Surrogate-model predictions

| Formula | Functional | Remark | Work of separation (WoS) [J m⁻²] |
|---|---|---|---|
| P63/mmc Os(0001) on P-3m1 Pr2O2S(0001) | surrogate r2SCAN+rVV10 | this method failed a lab check: work of separation | 1.53 |
| hexagonal Co(0001)/cubic RhSi(111) | surrogate r2SCAN+rVV10 | - | 3.66 |
| tetragonal V$_{8}$N(100)/orthorhombic Rh$_{2}$O$_{3}$(001) | surrogate r2SCAN+rVV10 | this method failed a lab check: work of separation | 5.73 |
| rutile-type RuO$_{2}$(100)/tetragonal Si$_{3}$Ge(112) [diamond structure (110)] | surrogate r2SCAN+rVV10 | this method failed a lab check: work of separation | 3.12 |